Provenance: each value below was estimated by a machine-learned model emulating the named method, and none was calculated or measured. Some random noise has been added.

Note on the (Ba_Sr–Ga_Ti) defect complex in tetragonal SrTiO3 (I4/mcm): binding energy Eb for neutral pair from neutral constituents (positive = bound) with ML-DFT-HSE06 is 0.83 eV.
Property: pairing energy (neutral defects, isolated defects minus complex); system: a nearest-neighbor Te_{O}–Hf_{i} pair in rutile TiO2 (P42/mnm); ML-DFT-HSE06 value: about -1.1 eV.
Property: binding energy (positive if they attract) (between neutral defects); system: the S–Sc complex (S_i–Sc_i) in θ-Al2O3 (C2/m); ML-DFT-HSE06 value: 4.5 eV.
The ML-DFT-HSE06 E_b for neutral defects (isolated defects minus complex) for Te(O)-Sb(O) in alpha-quartz SiO2 (P3_221, no. 154) is 0.61 eV.
In this work, the binding energy for neutral pair from neutral constituents (positive = bound) for the F_{O}–V_{Ti} center in tetragonal STO at the ML-DFT-HSE06 level is 4.16 eV.
The entry for a Sc interstitial defect paired with a H dopant on an O site in θ-Al2O3 records the ML-DFT-HSE06 binding energy (positive if they attract) (between neutral defects) as 1.9 eV.
For a system consisting of a complex of a titanium interstitial and a nickel atom occupying a zinc lattice site (Tiᵢ–Ni_Zn) in ZnO, the ML-DFT-HSE06 complex binding energy for neutral defects (positive means attraction) is 3.49 eV.
As for the first-neighbour pair formed by indium occupying one W site and one vanadium atom in place of a host W atom in single-layer WSe2, the pair binding energy (neutral charge states, negative if unbound) with ML-DFT-HSE06 comes out at 0.7 eV.
The complex binding energy for neutral pair from neutral constituents (positive means attraction) obtained with ML-DFT-HSE06 for a F substitutional on Te next to a Ru substitutional on Cd in cubic cadmium telluride is 0.6 eV.
Evaluating the pair binding energy for neutral defects (positive = bound) for a pair made of tellurium incorporated on the oxygen sublattice and the manganese interstitial (Te_O–Mn_i) in cubic Cu2O (copper(I) oxide) (Pn-3m, No. 224) with ML-DFT-HSE06 gives 0.7 eV.
The ML-DFT-HSE06 functional places the neutral-pair binding energy for an adsorbed gold atom trapped at a vacancy on the W sublattice in single-layer WS2 at 2.5 eV.
Using ML-DFT-HSE06, we find that the binding energy (positive if they attract) (between neutral defects) for an Au–N defect pair (Au_i–N_O) in rhombohedral perovskite AlLaO3 is about 1.4 eV.
Our ML-DFT-HSE06 estimate of the binding energy (positive if they attract) (between neutral defects) for the Ta_i-Na_B complex in h-BN is 7.3 eV.
Using ML-DFT-HSE06, we find that the binding energy for neutral pair from neutral constituents (positive if bound) for a complex of substitutional Y on the Si site and a vanadium interstitial defect in beta-trisilicon tetranitride is 6.8 eV.
Here the complex binding energy (neutral pair from neutral constituents, positive = bound) for a defect pair of a Cr substitutional on Si and Li in an interstitial position in quartz (SiO2) (No. 154) is given by ML-DFT-HSE06 as 5.51 eV.
Checked the ML-DFT-HSE06 association energy (> 0 is attractive) for neutral pair from neutral constituents for the ($\mathrm{Si_{B}}$–$\mathrm{Pd_{i}}$) defect complex in h-BN and got about 1.7 eV.
Property: binding energy (positive means attraction) for neutral pair from neutral constituents; system: the complex formed by an Au atom occupying a Si lattice site and a N atom occupying an O lattice site in alpha-quartz SiO2; ML-DFT-HSE06 value: 1.6 eV.
In the ML-DFT-HSE06 description of the 1NN complex of silver on the Te sublattice with an added molybdenum atom on top of the layer in single-layer MoTe2, the pair binding strength (energy by which the neutral pair lies below its separate neutral constituents) is about 0.9 eV.
